Sr<sub>2</sub>Se<sub>9</sub> [P-1, #2], phosphorus-on-selenium substitution
functional: ML-r2SCAN+rVV10 with HSE06 band edges
remark: further charges may be stable
acceptor level (0/1−) above E<sub>v</sub>: 0.9 eV

La2In6Sb3Au2Se17 [P2/c]
functional: ML-r2SCAN+rVV10
E<sub>f</sub>: -0.7 eV atom⁻¹

amorphous Si53Al47 oxynitride with 23% N
functional: an ML model of a learned potential
density ρ: 2.7 g/cm^3

Mg<sub>21</sub>GeC<sub>2</sub>N<sub>18</sub> [Pmm2, #25]
functional: ML-DD-RSH-CAM with spin-orbit coupling
predicted band-gap energy: 2.8 eV